Estimated by a model fitted to DFT

Fm-3m NaI(100) on I-43m Ca4Al6O13(100) was studied in ML-estimated r2SCAN+rVV10, where its work of separation equals 0.61 J/m². cubic V3Sb (100) on tetragonal Ti5Si4 (001) was studied in ML-estimated r2SCAN+rVV10, where its work of separation equals 4.68 J/m². orthorhombic LaRh (010) on trigonal TiS2 (0001) was studied in ML-estimated r2SCAN+rVV10 (remark: this method failed a lab check: work of separation), where its work of separation equals 1.88 J/m². Within ML-estimated r2SCAN+rVV10, D022 NbGa3 (001) on trigonal CaI2 (0001) (remark: this method failed a lab check: work of separation) is found to have a work of separation of 0.21 J/m². hexagonal Zr5Ge3 (10-10) on orthorhombic CoAsS (100) was studied in ML-estimated r2SCAN+rVV10 (remark: this method failed a lab check: work of separation), where its work of separation equals 3.03 J/m². Within ML-estimated r2SCAN+rVV10, cubic ZrN (100) on cubic HoTl (100) is found to have a work of separation of 2.24 J/m². Pm-3m ThTe(100) on Pm-3m TmMg(100) was studied in ML-estimated r2SCAN+rVV10, where its work of separation equals 2.78 J/m². Within ML-estimated r2SCAN+rVV10, the Al (001)/4H-structured SiC (11−20) interface (remark: this method failed its lab check) is found to have a work of separation of 2.59 J/m². Ta(110) on IrSi(011) (MnP structure) was studied in ML-estimated r2SCAN+rVV10 (remark: this method has passed no lab check, and failed one on pairs that react), where its work of separation equals 4.44 J/m². Within ML-estimated r2SCAN+rVV10, orthorhombic LaRh (010) on orthorhombic Ca2Ge (001) (remark: this method failed a lab check: work of separation) is found to have a work of separation of 1.13 J/m². Within ML-estimated r2SCAN+rVV10, hexagonal CaAgP (10-10) on SnSe (100) (Pnma) is found to have a work of separation of 1.02 J/m². Within ML-estimated r2SCAN+rVV10, the Ta (110)/HfSi (111) interface (remark: this method has passed no lab check, and failed one on pairs that react) is found to have a work of separation of 3.74 J/m².